Properties predicted by machine learning

[ML-DFT-r2SCAN] Cu1 Mo1 Zr1 (#107): lowest principal unscreened plasma frequency = 3.65 eV